Estimates, from a fitted model

For each compound: ML-estimated Debye characteristic temperature [K]; ML-estimated bulk modulus K [GPa]
Mo<sub>5</sub>P<sub>2.66</sub>B<sub>0.34</sub> | 460, 262
Ta<sub>0.1</sub>Mo<sub>0.9</sub>C<sub>2</sub> | 780, 322
Ru<sub>4</sub>Cu<sub>3</sub>Co<sub>6</sub>LiO<sub>20</sub> | 450, 168
GdSiPd | 270, 113
Sc<sub>8</sub>S | 370, 65
Ba<sub>2</sub>GaB<sub>2</sub>S<sub>6</sub>Br (P2<sub>1</sub>/m, #11) | 240, 33.5
W<sub>3</sub>Sb | 270, 233
InLiSi | 390, 54
Pd<sub>2</sub>In<sub>4</sub>Ti<sub>9</sub>Pr<sub>2</sub> | 260, 95
In<sub>2</sub>VPr | 240, 72
NaEr<sub>0.99</sub>Ga<sub>0.01</sub>Si | 300, 51
MnCu0.396Ag0.004Se2 | 230, 61
PtBiS | 200, 102
Ir<sub>0.58</sub>Fe<sub>0.27</sub>Co<sub>0.09</sub>Se<sub>2</sub> (Pa-3, #205) | 270, 109
Fe0.9Ni0.1 | 420, 146
Co<sub>2</sub>LiSe<sub>2</sub> | 230, 47.4
LaNi2P0.4Ge1.6 | 330, 115
LaSe<sub>3</sub> | 220, 47.1
PtSnZr | 320, 142
Sb<sub>2</sub>Cu | 240, 71
KBaAs | 180, 26.0
Sn<sub>2</sub>TlSe<sub>3</sub> | 160, 31.3
Nb<sub>3</sub>Br<sub>4</sub>O<sub>4</sub> | 220, 33.9
PrOs<sub>0.2</sub>Ga<sub>2.8</sub>C | 310, 103